These calculated values have been blurred a little, so none is exact.

The φ_Bn that approximate r2SCAN+rVV10 with HSE06 band edges assigns to the Al(001)–corundum-structured Al2O3(11−20) interface is 2.2 eV.
For reference, the approximate HSE06+SOC CBO (GaAs0.75P0.25 relative to Al0.25Ga0.75As0.75P0.25) for the interface of Al0.25Ga0.75As0.75P0.25 with GaAsP (P fraction 0.25) on a (001) Al0.9375Ga0.0625As substrate is -0.32 eV.
The predicted (+/0) charge transition level above the VBM for Si on B's site next to Si on B's site in BN (F-43m), using approximate r²SCAN, is 3.57 eV.
Approximate r2SCAN+rVV10 puts the ideal work of separation (W_sep) for Pnma PtSi(100) on P3121 GeO2(10-10) (remark: this method failed a lab check: work of separation) at about 2.6 J m⁻².
In this work, the energy of segregation from the silicon interior to the interface for the GaP/Si(001) heterojunction with Al replacing an interfacial Si atom (1.69·10¹⁴ at./cm²) at the approximate r²SCAN level is -1.03 eV.
Density functional theory with approximate r2SCAN+rVV10 puts the ideal work of separation (W_sep) for P63/mmc CuAlO2(10-10) on Fd-3m Ge(100) at about 0.53 J m⁻².
For Ge on (110) Si with Pb substitution for either Ge or Si at the interface (1.59·10¹⁴ at./cm²), we find the approximate HSE06 energy of segregation from the silicon interior to the interface to be about 0.03 eV.
The approximate r²SCAN functional places the lowest energy found at a separation of 3.89 Å relative to the nearest-neighbor pair (charge state 0) for substitutional germanium on the silicon site adjacent to substitutional germanium on the silicon site (Ge_{Si}–Ge_{Si}) in beta-Si3N4 at about -0.1 eV.
In the case of La on Al's site next to a vacancy of O in alpha-Al2O3 (R-3c), the (2+/+) charge transition level above the VBM from approximate PBE0 is 4.6 eV.
Approximate r2SCAN+rVV10 with HSE06 band edges VBO (InGaN2 relative to AgAuF4) for the orthorhombic InGaN2(100) [wurtzite (11-20)]/tetragonal AgAuF4(100) interface: 0.01 eV.
Based on approximate HSE06, the pair binding energy (isolated defects minus complex) for Fermi level at the conduction band minimum for fluorine at an interstitial site adjacent to substitutional carbon on the nitrogen site (F_{i}–C_{N}) in GaN (remark: C_N–F_i can rearrange into a lower defect; F_i can rearrange into a lower defect) is estimated at about -0.4 eV.
With the approximate r²SCAN functional, the segregation free energy at grain boundaries (ΔF_seg) for the Ir(Y) alloy at 450 K works out to about -1.5 eV.
In the approximate HSE06+SOC description of the interface of GaN with In0.1875Al0.6875Ga0.125N on a (0001) GaN substrate, the CBO (In0.1875Al0.6875Ga0.125N relative to GaN) is 0.22 eV.
The approximate PBE0 value of the acceptor ionization energy (0/-) for interstitial H in BN (F-43m) is about 4.51 eV.
For C on Al's site next to a vacancy of Al in α-Al2O3 (R-3c) (remark: C_Al–v_Al(-5) may not be converged; the host may rearrange around C_Al–v_Al(-7); C_Al–v_Al(-7) may not be converged), the (5-/7-) charge transition level above the VBM at the approximate HSE06 level of theory is 7.6 eV.
Approximate HSE06 | Na on Sn's site next to interstitial H in alpha-SnO (P4/nmm) | pair binding energy (isolated defects minus complex) for (Na_{Sn}-H_{i})^0 formed from Na_{Sn}^- + H_{i}^+ | about 0.72 eV
